Estimates, from a fitted model

For each compound: ML-estimated band gap [electron-volts]; ML-estimated formation enthalpy [eV/atom]; ML-estimated volume per atom [Å³]
SrN1.5O0.5 = 2.4 -1.2 15.0
Na2SrOsSO6 = 1.6 -2.0 13.8
Sr0.9Ba0.1NbNO2 = 2.0 -2.5 13.4
NaYbCdS3 = 2.6 -1.5 23
MgLi2Si = 1.0 -0.32 16.8
NClO = 3.5 0.01 19.5
NaLaS2O6 = 6.1 -2.3 13.8
H4AsIO = 3.1 -0.44 16.5
FeCr2S3.8Se0.2 = 1.0 -0.72 17.8
Br6Cd4Se = 3.1 -1.0 29
Ti0.9Pt0.1SiO4 = 3.1 -3.1 12.6
CsBi(PSe3)2 = 1.6 -0.47 29
Ca0.98Sr0.02N2 = 1.3 -0.55 13.3
Nb2TmGeBO10 = 4.2 -2.9 11.0
InSb2O4Cl = 2.8 -1.6 16.3
ErLiGeO4 = 5.6 -2.9 12.2
Sr0.1Ti4Pb1.9Cl2O9 = 2.9 -2.7 14.2
Sr2P2Se5 = 2.1 -1.1 27
TaTl3Se4 = 1.8 -0.59 30
Ca3Si0.58Ge0.42S = 1.0 -1.3 27
RbLi0.75Cs0.25S = 3.5 -1.4 27
Ta2Cu3O8 = 2.5 -2.0 11.9
Sr1.96Ca0.04ZnAs2 = 1.3 -1.1 27
LiNb0.9Ta2.1I4O12 = 2.9 -1.9 16.5